compound, symmetry, case, method, result
Ca₃Sn₂As₄, P2₁/c, "(101̄) facet, from the bulk band edges", ML-r2SCAN, E_vac − E_VBM 4.2 eV
Tl3Ti2Br9, Cmc21, -, ML-r2SCAN+U+rVV10, hole eff. mass 6 mₑ